These calculated values have been blurred a little, so none is exact

Within approximate HSE06, a nearest-neighbor pair of a lanthanum atom occupying a zirconium site and germanium substituting for zirconium in baddeleyite (ZrO2) (remark: the host may rearrange around La_Zr(+1)) is found to have a pair binding energy (Ge_Zr(+1) + La_Zr(+1) → Ge_Zr–La_Zr(+2)) of 0.72 eV.